# Output of a DFT surrogate for materials that may not exist

## hexagonal BaGa(BO3)Cl2 in P-62c, No. 190
ML-HSE06 hybrid DFT results
predicted band gap: 6.2 eV

## melt-quenched amorphous Y24.1Sc9.3Hf5.4O61.1
ML-r2SCAN with HSE06's shift results
remark: a learned potential made the glass; this method failed a lab check
predicted Tauc gap: 5.4 eV